{"compound": "Fe1 O34 Sb3 Sr7 U7", "space_group": "Pbcm", "system": "(001) facet, from the bulk band edges", "method": "ML-r²SCAN", "electron affinity (EA) [eV]": 3.2}